Machine-learning estimates, not calculations

With ML-estimated r2SCAN+rVV10, we obtain for I4/mcm Hf2Si(101) on P4/mmm TaRu(110) a work of separation of 4.7 J/m². With ML-estimated r2SCAN+rVV10, we obtain for TaMoN(001) on a Ni(111) substrate a work of separation of 2.63 J/m².